Values estimated by a neural network for real and hypothetical materials (not calculations).

With ML-r²SCAN, we obtain for HfAlAuNb (F-43m) an imaginary part of the interband dielectric function at 3 eV of 15.5.